{"formula": "Fe3Bi deposited on HfSiO4, with 2 O/nm² at the interface", "xc": "ML-r2SCAN meta-GGA", "remark": "a learned potential made the glass; this method failed a lab check", "WF_eff [eV]": 4.78}
{"formula": "ZrSi", "sg": "No. 62", "case": "(210) surface plane", "xc": "ML-r²SCAN+rVV10", "work function Φ [eV]": 4.18}
{"formula": "TaC(100)/monolayer PtS2 contact", "xc": "ML-r²SCAN+rVV10", "unrelaxed work of separation W_sep [J m⁻²]": 1.27}
{"formula": "CaNiGe2O6", "sg": "R3", "xc": "ML-r²SCAN+U", "shear modulus [GPa]": 80}